Values estimated by a neural network for known or invented materials (not first-principles results).

1. intermetallic La25In3Sn3Ru6 in P-62c: ML-DFT (r2SCAN) modulus of elasticity in shear 19 GPa
2. Sn4Se2S9 in I4/mmm, V_Se, in the growth that favours it most: ML-r2SCAN+rVV10 with HSE06 band edges (remark: further charges may be stable) defect formation energy at mid-gap 0.6 eV